Estimated by a model fitted to DFT

Calculations on Pt (111) on an Os (10-11) substrate with surrogate r2SCAN+rVV10 yield a work of separation W_sep of 5.6 J/m². With surrogate r2SCAN+rVV10, we obtain for TaB (111) on a CdTe (110) substrate (remark: this method failed a lab check: work of separation) a work of separation W_sep of 1.3 J/m². Calculations on MgB4 (100) on a Mg2Si (111) substrate with surrogate r2SCAN+rVV10 yield a work of separation W_sep of 1.3 J/m². Calculations on Pm-3m FeNi3(111) on P63mc CuI(0001)B with surrogate r2SCAN+rVV10 (remark: this method failed a lab check: work of separation) yield a work of separation W_sep of 1.4 J/m². With surrogate r2SCAN+rVV10, we obtain for the Ce (001)/OsO2 (101) interface (remark: this method has passed no lab check, and failed one on pairs that react) a work of separation W_sep of 5 J/m². Calculations on TmTl (100) on a Pd (100) substrate with surrogate r2SCAN+rVV10 yield a work of separation W_sep of 4.4 J/m². With surrogate r2SCAN+rVV10, we obtain for F-43m SiC(111)B on Cmcm KCuO2(010) a work of separation W_sep of 1 J/m². With surrogate r2SCAN+rVV10, we obtain for the Cd (0001)/anatase-structured TiO2 (001) interface (remark: this method failed a lab check: a work of adhesion's change between two substrates) a work of separation W_sep of 0.5 J/m². Calculations on MnPt (001) on a hexagonal CuAlO2 (10-10) substrate with surrogate r2SCAN+rVV10 (remark: this method failed a lab check: work of separation) yield a work of separation W_sep of 1.9 J/m². Calculations on ZnIn2Se4 (100) on a KTaO3 (110) substrate with surrogate r2SCAN+rVV10 yield a work of separation W_sep of 0.3 J/m². With surrogate r2SCAN+rVV10, we obtain for Mo (100) on a Pd2Si (0001) substrate a work of separation W_sep of 4.3 J/m². Calculations on P4/mmm NbIr(101) on Fm-3m BaSe(100) with surrogate r2SCAN+rVV10 (remark: this method failed a lab check: work of separation) yield a work of separation W_sep of 1.6 J/m². With surrogate r2SCAN+rVV10, we obtain for P-421m BaSe3(101) on Fm-3m PbS(111) a work of separation W_sep of 0.5 J/m². Calculations on Nb5Se4 (110) on a Hf3Si2 (100) substrate with surrogate r2SCAN+rVV10 yield a work of separation W_sep of 2 J/m². With surrogate r2SCAN+rVV10, we obtain for Ni2In3 (10-10) on a HoHg (111) substrate a work of separation W_sep of 2.8 J/m². Calculations on P6/mmm MgB2(0001) on Pm-3m Ba3SnO(100) with surrogate r2SCAN+rVV10 yield a work of separation W_sep of 2.4 J/m². Calculations on CuAl (001) on a ScSi (010) substrate with surrogate r2SCAN+rVV10 yield a work of separation W_sep of 2.7 J/m². With surrogate r2SCAN+rVV10, we obtain for La(111) on V2C(111) (ζ-Fe2N structure) (remark: this method has passed no lab check, and failed one on pairs that react) a work of separation W_sep of 2.9 J/m². Calculations on FeB (001) on a Fe (111) substrate with surrogate r2SCAN+rVV10 yield a work of separation W_sep of 3.8 J/m². With surrogate r2SCAN+rVV10, we obtain for ThSe (100) on a KZnF3 (110) substrate (remark: this method failed a lab check: work of separation) a work of separation W_sep of 1.1 J/m². Calculations on NiAs (10-11) on an AgCl (110) substrate with surrogate r2SCAN+rVV10 (remark: this method failed a lab check: work of separation) yield a work of separation W_sep of 1.2 J/m². Calculations on YGe3 (010) on a ZrRu (110) substrate with surrogate r2SCAN+rVV10 yield a work of separation W_sep of 3.7 J/m². Calculations on Pt(111) on MoSi2(110) (molybdenum disilicide structure) with surrogate r2SCAN+rVV10 (remark: this method has passed no lab check, and failed one on pairs that react) yield a work of separation W_sep of 4.2 J/m². Calculations on P4/nmm InBi(001) on Pm-3m YB6(111) with surrogate r2SCAN+rVV10 yield a work of separation W_sep of 0.6 J/m². Calculations on Pd5B2 (100) on a Mo2B (101) substrate with surrogate r2SCAN+rVV10 yield a work of separation W_sep of 3.9 J/m². With surrogate r2SCAN+rVV10, we obtain for InGaAs2 (100) [zincblende (110)] on a Ge3N4 (10-10) substrate a work of separation W_sep of 1.6 J/m². With surrogate r2SCAN+rVV10, we obtain for TiSe2 (0001) on a Tm (0001) substrate a work of separation W_sep of 3.1 J/m². Calculations on LiTl (100) on a GaAsO4 (01-12) substrate with surrogate r2SCAN+rVV10 (remark: this method failed a lab check: work of separation) yield a work of separation W_sep of 2.2 J/m². With surrogate r2SCAN+rVV10, we obtain for Ir2P (110) on a ZrMo2 (110) substrate a work of separation W_sep of 5.3 J/m². Calculations on NdB6 (111) on a Nb5Ge3 (101) substrate with surrogate r2SCAN+rVV10 yield a work of separation W_sep of 2.8 J/m². With surrogate r2SCAN+rVV10, we obtain for SmRh (110) on an InGaAs2 (112) [zincblende (110)] substrate (remark: this method failed a lab check: work of separation) a work of separation W_sep of 2 J/m². With surrogate r2SCAN+rVV10, we obtain for Sm2O2Se (01-11) on a SnO (001) substrate a work of separation W_sep of 0.3 J/m².